To the reader: each result here is what a machine-learned model estimates the named functional would give, not a calculation or measurement. Some random noise has been added.

Checked the estimated r2SCAN interface segregation energy (referenced to the dopant inside the semiconductor, negative if the best interface site attracts it) for an extra Nb atom between lattice sites at the Ir2Si/Si(110) interface (remark: an idealized interface) and got -2.9 eV.
Property: dopant segregation energy (positive if the dopant prefers the semiconductor interior to every interface site); system: the Ta_i defect at the interface of WGe2 (MoSi2 type) on Si(110) (remark: an idealized interface); estimated r2SCAN value: about -1.6 eV.
The estimated r2SCAN value of the segregation energy per dopant atom for the Hf5Ga3/Si(001) heterointerface hosting Ge at a site normally held by Si (remark: an idealized interface) is -0.1 eV.
Estimated r2SCAN predicts the segregation energy per dopant atom for O at an interstitial site at the interface between In (body-centred tetragonal) and Si(111) (remark: an idealized interface) to be -0.1 eV.
Based on estimated r2SCAN, the dopant segregation energy (positive if the dopant prefers the semiconductor interior to every interface site) for substitutional Al on the Ge site located at the Ge(001)/Ni3Ge boundary (remark: an idealized interface) is estimated at about -0.73 eV.
The table lists the estimated r2SCAN interfacial segregation energy for Co at an interstitial site at the interface that Si(111) forms with CoSi (remark: an idealized interface) as -1.98 eV.
